Surrogate-model predictions for known or invented materials (not simulated directly)

Al$_{2}$TeS$_{6}$ (P4$_{2}$/mnm, no. 136) by ML-r2SCAN+U+rVV10 => predicted energy gap 0.46 eV
HfThO$_{4}$ (P2/c, no. 13) by ML-r²SCAN => predicted energy gap 5.12 eV